{"formula": "Cs7NaFe3Se8", "sg": "P3", "xc": "ML-r2SCAN+rVV10 shifted to the HSE06 gap", "energy at which direct absorption first reaches 1 per micrometre [eV]": 2.19}
{"formula": "LiNaSc2Se4", "sg": "No. 10", "xc": "ML-r2SCAN shifted to the HSE06 gap", "energy at which direct absorption first reaches 1 per micrometre [eV]": 2.75}
{"formula": "Ca5Sb3F", "sg": "I4/mcm", "xc": "ML-r2SCAN+rVV10 shifted to the HSE06 gap", "energy at which direct absorption first reaches 1 per micrometre [eV]": 1.18}
{"formula": "Ho3CuGeS7", "sg": "Pnma", "xc": "ML-r2SCAN shifted to the HSE06 gap", "energy at which direct absorption first reaches 1 per micrometre [eV]": 2.90}
{"formula": "Ag2YBO4", "sg": "No. 82", "xc": "ML-r2SCAN shifted to the HSE06 gap", "energy at which direct absorption first reaches 1 per micrometre [eV]": 3.14}
{"formula": "H23C31S2O6F", "sg": "No. 2", "xc": "ML-r2SCAN+rVV10 shifted to the HSE06 gap", "energy at which direct absorption first reaches 1 per micrometre [eV]": 3.70}
{"formula": "Ba2CeThN4", "sg": "P2/m", "xc": "ML-r2SCAN shifted to the HSE06 gap", "energy at which direct absorption first reaches 1 per micrometre [eV]": 1.36}
{"formula": "FeCo5(PO4)6", "sg": "No. 1", "xc": "ML-r2SCAN+U shifted to the HSE06 gap", "energy at which direct absorption first reaches 1 per micrometre [eV]": 2.30}
{"formula": "LiCl11", "sg": "No. 2", "xc": "ML-r2SCAN+rVV10 shifted to the HSE06 gap", "energy at which direct absorption first reaches 1 per micrometre [eV]": 3.52}
{"formula": "(NH4)2TiF6", "sg": "No. 164", "xc": "ML-r2SCAN+rVV10 shifted to the HSE06 gap", "energy at which direct absorption first reaches 1 per micrometre [eV]": 7.15}
{"formula": "CaGe(BO3)2", "sg": "R-3", "xc": "ML-r2SCAN shifted to the HSE06 gap", "energy at which direct absorption first reaches 1 per micrometre [eV]": 6.98}
{"formula": "Si14H11FN2OS", "sg": "No. 2", "xc": "ML-r2SCAN+rVV10 shifted to the HSE06 gap", "energy at which direct absorption first reaches 1 per micrometre [eV]": 2.66}
{"formula": "K2Te5", "sg": "Cmcm", "xc": "ML-r2SCAN+rVV10 shifted to the HSE06 gap", "energy at which direct absorption first reaches 1 per micrometre [eV]": 1.12}
{"formula": "C14H14CaN2O5", "sg": "No. 2", "xc": "ML-r2SCAN+rVV10 shifted to the HSE06 gap", "energy at which direct absorption first reaches 1 per micrometre [eV]": 4.17}
{"formula": "Ba(SH)Cl", "sg": "No. 186", "xc": "ML-r2SCAN+rVV10 shifted to the HSE06 gap", "energy at which direct absorption first reaches 1 per micrometre [eV]": 5.27}
{"formula": "C11H10N2O3", "sg": "No. 11", "xc": "ML-r2SCAN+rVV10 shifted to the HSE06 gap", "energy at which direct absorption first reaches 1 per micrometre [eV]": 3.32}
{"formula": "Rb8Nb8P8Se33S11", "sg": "No. 1", "xc": "ML-r2SCAN+rVV10 shifted to the HSE06 gap", "energy at which direct absorption first reaches 1 per micrometre [eV]": 2.11}
{"formula": "CeIrCl6", "sg": "No. 174", "xc": "ML-r2SCAN+U shifted to the HSE06 gap", "energy at which direct absorption first reaches 1 per micrometre [eV]": 2.81}
{"formula": "C12H12RbO12Sm", "sg": "No. 20", "xc": "ML-r2SCAN+rVV10 shifted to the HSE06 gap", "energy at which direct absorption first reaches 1 per micrometre [eV]": 4.58}
{"formula": "LiPaNpO6", "sg": "No. 163", "xc": "ML-r2SCAN shifted to the HSE06 gap", "energy at which direct absorption first reaches 1 per micrometre [eV]": 3.99}
{"formula": "Tl2U3O8(TeO3)2", "sg": "P-1", "xc": "ML-r2SCAN shifted to the HSE06 gap + spin-orbit coupling", "energy at which direct absorption first reaches 1 per micrometre [eV]": 3.49}
{"formula": "ZnMn3F8", "sg": "No. 21", "xc": "ML-r2SCAN+U+rVV10 shifted to the HSE06 gap", "energy at which direct absorption first reaches 1 per micrometre [eV]": 5.75}
{"formula": "Fr2At2Br3Cl", "sg": "No. 1", "xc": "ML-r2SCAN shifted to the HSE06 gap + spin-orbit coupling", "energy at which direct absorption first reaches 1 per micrometre [eV]": 2.37}
{"formula": "Cs3RbMn2C4O12", "sg": "No. 2", "xc": "ML-r2SCAN+U shifted to the HSE06 gap", "energy at which direct absorption first reaches 1 per micrometre [eV]": 5.27}